Machine-learning estimates, not calculations

Task: estimate the ML-estimated r2SCAN+rVV10 result for Ba(110) deposited on MoB2(01−12) (remark: this method has passed no lab check, and failed one on pairs that react).
Answer: reversible work per unit area to separate the interface into two free surfaces 2.2 J/m^2

Q: What does ML-estimated r2SCAN+rVV10 give for orthorhombic Pd3B(001) grown on CrB-type TaB(111)?
A: The work per unit area to separate the interface into two free surfaces is 4.13 J/m^2.

Q: What does ML-estimated r2SCAN+rVV10 give for cubic ErSb(100) grown on hexagonal WN(0001)?
A: The work per unit area to separate the interface into two free surfaces is 3 J/m^2.

Task: estimate the ML-estimated r2SCAN+rVV10 result for Fm-3m LuN(100) on P42/mnm SnO2(110).
Answer: work per unit area to separate the interface into two free surfaces 1.54 J/m^2

Task: estimate the ML-estimated r2SCAN+rVV10 result for bcc Nb(100) grown on orthorhombic Ru4Si3(001).
Answer: work per unit area to separate the interface into two free surfaces 4.59 J/m^2

Task: estimate the ML-estimated r2SCAN+rVV10 result for P-3m1 SrMg2As2(0001) on Fm-3m AgCl(100).
Answer: work per unit area to separate the interface into two free surfaces 1.07 J/m^2

Task: estimate the ML-estimated r2SCAN+rVV10 result for fcc Pd(100) grown on orthorhombic Bi2TeO6(110) (remark: this method failed a lab check: work of separation).
Answer: work per unit area to separate the interface into two free surfaces 1.81 J/m^2

Q: What does ML-estimated r2SCAN+rVV10 give for cubic NbC(100) grown on D8m V5Si3(110)?
A: The work per unit area to separate the interface into two free surfaces is 3.94 J/m^2.

Task: estimate the ML-estimated r2SCAN+rVV10 result for orthorhombic NiSi(001) grown on body-centered tetragonal In(001).
Answer: work per unit area to separate the interface into two free surfaces 1.84 J/m^2

Q: What does ML-estimated r2SCAN+rVV10 give for cubic LaMg(100) grown on hexagonal LaZn5(10-10)?
A: The work per unit area to separate the interface into two free surfaces is 2.32 J/m^2.

Task: estimate the ML-estimated r2SCAN+rVV10 result for cubic InP(110) grown on cubic ScNiSb(100).
Answer: work per unit area to separate the interface into two free surfaces 1.4 J/m^2

Task: estimate the ML-estimated r2SCAN+rVV10 result for tetragonal CoPt(100) grown on monoclinic Pd7Se2(001).
Answer: work per unit area to separate the interface into two free surfaces 3.31 J/m^2

Task: estimate the ML-estimated r2SCAN+rVV10 result for fcc Pt(111) grown on cubic SrTl(100).
Answer: work per unit area to separate the interface into two free surfaces 3.17 J/m^2

Q: What does ML-estimated r2SCAN+rVV10 give for Pmmn Cu3Ge(001) on P-3m1 Ni2In3(10-10)?
A: The work per unit area to separate the interface into two free surfaces is 2.28 J/m^2.

Task: estimate the ML-estimated r2SCAN+rVV10 result for cubic Ge(100) grown on antifluorite K2Te(110).
Answer: work per unit area to separate the interface into two free surfaces 0.75 J/m^2

Q: What does ML-estimated r2SCAN+rVV10 give for monoclinic Nb2Se(001) grown on hexagonal AuSn(10-10)?
A: The work per unit area to separate the interface into two free surfaces is 0.99 J/m^2.

Task: estimate the ML-estimated r2SCAN+rVV10 result for hexagonal Mo2GaC(0001) grown on monoclinic Ir4Si5(100).
Answer: work per unit area to separate the interface into two free surfaces 3.97 J/m^2

Task: estimate the ML-estimated r2SCAN+rVV10 result for MAX-phase Ti2AlN(0001) grown on cubic Cs2GeF6(111) (remark: this method failed a lab check: work of separation).
Answer: work per unit area to separate the interface into two free surfaces 0.58 J/m^2

Q: What does ML-estimated r2SCAN+rVV10 give for Pm-3m TiIr3(100) on P6/mmm VB2(10-11)?
A: The work per unit area to separate the interface into two free surfaces is 4.77 J/m^2.

Task: estimate the ML-estimated r2SCAN+rVV10 result for F-43m TiCoSb(100) on Fmmm Rb2P3(111).
Answer: work per unit area to separate the interface into two free surfaces 1.14 J/m^2

Q: What does ML-estimated r2SCAN+rVV10 give for trigonal BiPO4(0001) grown on hexagonal MnTe(0001)?
A: The work per unit area to separate the interface into two free surfaces is 0.84 J/m^2.

Task: estimate the ML-estimated r2SCAN+rVV10 result for TiSi2(021) (Cmcm) grown on cubic LuPd(100).
Answer: work per unit area to separate the interface into two free surfaces 3.22 J/m^2

Task: estimate the ML-estimated r2SCAN+rVV10 result for cubic CdF2(111) grown on hexagonal BaNiO3(10-10).
Answer: work per unit area to separate the interface into two free surfaces 0.56 J/m^2

Q: What does ML-estimated r2SCAN+rVV10 give for tetragonal FePt(101) grown on bcc Nb(100)?
A: The work per unit area to separate the interface into two free surfaces is 4.23 J/m^2.

Task: estimate the ML-estimated r2SCAN+rVV10 result for Bi(0001) on ZnWO4(010) (wolframite structure) (remark: this method failed a lab check: a work of adhesion's change between two substrates).
Answer: reversible work per unit area to separate the interface into two free surfaces 0.32 J/m^2

Task: estimate the ML-estimated r2SCAN+rVV10 result for cubic GaN(110) grown on cubic AlSb(110).
Answer: work per unit area to separate the interface into two free surfaces 1.54 J/m^2

Task: estimate the ML-estimated r2SCAN+rVV10 result for Cd(0001) deposited on LaScO3(100) (remark: this method failed a lab check: a work of adhesion's change between two substrates).
Answer: reversible work per unit area to separate the interface into two free surfaces 0.66 J/m^2

Q: What does ML-estimated r2SCAN+rVV10 give for Sb(0001) on NaTaO3(010) (orthorhombic perovskite structure) (remark: this method failed a lab check: a work of adhesion's change between two substrates)?
A: The reversible work per unit area to separate the interface into two free surfaces is 0.31 J/m^2.

Q: What does ML-estimated r2SCAN+rVV10 give for cubic LaZn(110) grown on hexagonal YB2(10-10)?
A: The work per unit area to separate the interface into two free surfaces is 3.83 J/m^2.

Task: estimate the ML-estimated r2SCAN+rVV10 result for monoclinic LuTaO4(11-1) grown on orthorhombic Ag3PS4(100).
Answer: work per unit area to separate the interface into two free surfaces 0.59 J/m^2

Task: estimate the ML-estimated r2SCAN+rVV10 result for MAX-phase Zr2InN(0001) grown on trigonal MgAl2C2(0001) (remark: this method failed a lab check: work of separation).
Answer: work per unit area to separate the interface into two free surfaces 3.5 J/m^2

Q: What does ML-estimated r2SCAN+rVV10 give for trigonal Ti2O(10-10) grown on rhombohedral LiNbO3(11-20) (remark: this method failed a lab check: work of separation)?
A: The work per unit area to separate the interface into two free surfaces is 3.79 J/m^2.